Learned estimates of DFT results for possibly hypothetical materials (not first-principles results):

When the (001) surface of Nb$_2$SeS (C2/m) is calculated with ML-RPBE, the E$_{ads}$(O) from RPBE is -0.50 eV.

We ran an ML model of the study of adsorption in HSE06 (starting from r²SCAN's structures) on the (221) surface of Mo$_3$NiP$_3$ (Pm$\bar{3}$n) and found that its H adsorption energy (HSE06) is -0.76 eV.

When the (111) surface of ScW (Cmmm) is calculated with ML-RPBE, the E$_{ads}$(H) from RPBE is -0.95 eV.

When the (114) surface of ZrSc$_2$Zn$_4$Pd$_4$ (I4/mmm) is calculated with an ML model of the study of adsorption in HSE06+D4 (starting from r²SCAN's structures), the S adsorption energy (HSE06+D4) is -3.04 eV.

We ran an ML model of the study of adsorption in HSE06 (starting from r²SCAN's structures) on the (103) surface of BeSiAs2 (I-42d) and found that its F adsorption energy (HSE06) is -1.19 eV.

We ran ML-RPBE on the (0001) surface of NiTe$_3$ (P$\bar{3}$m1) and found that its ΔE_OH* (RPBE) is 1.12 eV.

We ran ML-RPBE on the (103) surface of ScNi2Si2 (I4/mmm) and found that its E$_{ads}$(C) from RPBE is 2.44 eV.

When the (041) surface of In$_{16}$Cu$_4$Te$_3$As$_{14}$S$_3$ (Cmmm) is calculated with ML-RPBE, the E$_{ads}$(H) from RPBE is -0.23 eV.

When the (100) surface of LaCu$_2$Si$_2$ (I4/mmm) is calculated with an ML model of the study of adsorption in HSE06 (starting from r²SCAN's structures), the energy of adsorption of OH from the Heyd–Scuseria–Ernzerhof (HSE06) functional is -1.52 eV.

When the (112) surface of Y$_5$In$_4$Ga (P4/mmm) is calculated with ML-RPBE, the E$_{ads}$(H) from RPBE is -0.66 eV.

When the (10$\bar{1}$0) surface of In$_3$Ga$_3$Sn (P6$_3$/m) is calculated with an ML model of the study of adsorption in HSE06+D4 (starting from r²SCAN's structures), the Cl adsorption energy (HSE06+D4) is -0.79 eV.

When the (110) surface of Zr$_2$TcFe (Fm$\bar{3}$m) is calculated with ML-RPBE, the ΔE_CH$_3$* (RPBE) is 0.06 eV.